At the ML-RPBE level, the (011̄2) face of tantalum vanadium gold carbide Ta₂VAu₂C₂ in R3̄m, No. 166 shows an O adsorption energy (RPBE) of -1.2 eV.
At the ML-RPBE level, the (110) face of cobalt gallium germanide Co₂GaGe in P2₁, No. 4 shows a H adsorption energy (RPBE) of -0.2 eV.
At the ML-RPBE level, the (100) face of Hf₃FeTa₈ intermetallic in Cm, No. 8 shows a H adsorption energy (RPBE) of -0.9 eV.
According to ML-RPBE, the (103) face of barium palladium arsenide BaPd₂As₂ in I4/mmm, No. 139 has a H adsorption energy (RPBE) of 0.2 eV.
According to ML-DFT (r2SCAN), the (301) face of Ag₈Mg intermetallic in I4/mmm, No. 139 has a r²SCAN adsorption energy of O of 0.6 eV.
According to ML-RPBE, the (001) surface of In21Ru19 in P1 has a CO adsorption energy using the revised PBE functional of Hammer, Hansen and Nørskov of -1.1 eV.
At the ML-RPBE level, the (101) face of As4 Cd1 Ge1 Hg1 Sn1 in I4̄, No. 82 shows a H adsorption energy (RPBE) of 0.1 eV.
According to ML-RPBE, the (101) face of vanadium tungsten chromium phosphide V₂WCr₂P₄ in C2/m, No. 12 has a H adsorption energy (RPBE) of -0.4 eV.
At the ML-BEEF-vdW, on RPBE's structures level, the (101) surface of ZrTaC2 in I41/amd shows an adsorption energy ΔE_O calculated with the BEEF-vdW functional of -1.0 eV.
At the ML-RPBE level, the (111) face of As2 Ca6 N1 O1 in P4/mmm, No. 123 shows a CO adsorption energy using the revised PBE functional of Hammer, Hansen and Nørskov of -1.1 eV.
At the ML-RPBE level, the (100) surface of Ga3Rh8IrO18 in P21/m shows a H adsorption energy (RPBE) of -0.4 eV.
According to an ML model of the study of adsorption in HSE06+D4 (starting from r2SCAN+rVV10's structures), the (001) face of Al1 C3 O3 S1 in P1̄, No. 2 has a ΔE_ads of S (HSE06-D4) of 0.9 eV.
At the ML-BEEF-vdW, on RPBE's structures level, the (100) face of scandium zirconium nitride ScZr₃N₄ in Pm3̄m, No. 221 shows an adsorption energy ΔE_O calculated with the BEEF-vdW functional of -1.1 eV.
At the ML-RPBE level, the (001) face of C5 S1 Sc12 in C2/m, No. 12 shows a CO adsorption energy using the revised PBE functional of Hammer, Hansen and Nørskov of -2.4 eV.
At the ML model of the study of adsorption in HSE06+D4 (starting from r2SCAN+rVV10's structures) level, the (310) face of titanium germanide Ti₄Ge₃ in I4̄3d, No. 220 shows a CO adsorption energy (HSE06+D4) of -2.7 eV.
According to an ML model of the study of adsorption in HSE06 (starting from r2SCAN's structures), the (0001) face of Ca2 Nb2 O9 Rh1 Tl1 in P3̄m1, No. 164 has a hydrogen adsorption energy calculated with the HSE06 hybrid functional of 0.1 eV.
At the ML model of the study of adsorption in HSE06+D4 (starting from r2SCAN+rVV10's structures) level, the (041) face of rubidium copper protactinium selenide RbCuPaSe₃ in Cmcm, No. 63 shows a CO adsorption energy (HSE06+D4) of -0.7 eV.
At the ML model of the study of adsorption in HSE06+D4 (starting from r2SCAN's structures) level, the (010) face of VAu intermetallic in Cmmm, No. 65 shows a CO adsorption energy (HSE06+D4) of -0.8 eV.
At the ML-RPBE level, the (210) face of La11 S8 Se8 in C2, No. 5 shows a H adsorption energy (RPBE) of -0.2 eV.
According to ML-RPBE, the (100) face of Ga1 Mg1 Pt4 Sc1 Y1 in Fm3̄m, No. 225 has a CH₃ adsorption energy using the revised PBE functional of Hammer, Hansen and Nørskov of 0.8 eV.
At the ML-DFT (r2SCAN) level, the (101̄) face of zirconium nickel silicide Zr₂Ni₆Si in C2/m, No. 12 shows a r²SCAN adsorption energy of H of -1.0 eV.
At the ML model of the study of adsorption in HSE06 (starting from r2SCAN's structures) level, the (001) face of MnZnAl₁₄ intermetallic in P4/mmm, No. 123 shows an energy of adsorption of OH from the Heyd–Scuseria–Ernzerhof (HSE06) functional of -0.6 eV.
At the ML-RPBE level, the (10-10) surface of BaPtZn2 in P-3m1 shows an OH adsorption energy using the revised PBE functional of Hammer, Hansen and Nørskov of -1.3 eV.
According to ML-RPBE, the (011) face of lead copper gold oxide PbCu₄Au₃O₁₂ in Cmmm, No. 65 has a CO adsorption energy using the revised PBE functional of Hammer, Hansen and Nørskov of -0.8 eV.
According to ML-RPBE, the (001) face of Cd1 O24 Si8 Sr7 in P4/mmm, No. 123 has an O adsorption energy (RPBE) of 2.7 eV.
At the ML-RPBE level, the (100) face of Fe₂CoZn intermetallic in F4̄3m, No. 216 shows a H adsorption energy (RPBE) of -0.4 eV.
At the ML-RPBE level, the (010) face of FeRh₆ intermetallic in C2/m, No. 12 shows a N adsorption energy (RPBE) of -0.5 eV.
According to ML-BEEF-vdW, on RPBE's structures, the (111) face of palladium has a ΔE_CO* (BEEF-vdW) of -1.8 eV.
According to ML-DFT (r2SCAN), the (100) face of MnRh₄ intermetallic in I4/m, No. 87 has an energy of adsorption of NH₃ (r²SCAN meta-GGA) of -1.0 eV.
At the ML-DFT (r2SCAN) level, the (100) face of zinc nickel telluride ZnNi₂Te₄ in Fd3̄m, No. 227 shows a r²SCAN adsorption energy of H of 0.2 eV.
According to ML-RPBE, the (213̄0) face of lutetium lanthanum oxide LuLaO₃ in P6₃/mmc, No. 194 has a CO adsorption energy using the revised PBE functional of Hammer, Hansen and Nørskov of -0.5 eV.
According to an ML model of the study of adsorption in HSE06 (starting from r2SCAN's structures), the (201̄) face of C8 Hf2 O2 Sc3 V7 in C2/m, No. 12 has an energy of adsorption of OH from the Heyd–Scuseria–Ernzerhof (HSE06) functional of -1.4 eV.